Estimated by a model fitted to DFT

baddeleyite (ZrO2), Na_Zr substitution paired with a Nb atom occupying a Zr site | ML-HSE06 (remark: shallow levels aren't counted) | position of the -2/-3 level above the VBM: 4.46 eV
rutile SnO2 (space group P42/mnm), C on O's site next to Ta on Sn's site | ML-estimated HSE06 (remark: shallow levels aren't counted) | +7/+5 charge-state transition energy above the VBM: 0.85 eV